The (101̄1) surface plane of Ba₂CaBi₂ in P3̄m1 (from the bulk band edges) was studied in ML-DFT-HSE06, where its ionization potential equals 2.85 eV.
Within ML-DFT-HSE06, a F_{Se} center in FeSeF in P6₃/mmc (remark: further charges may be stable) is found to have a (+/0) defect level above the top of the valence band of 1.01 eV.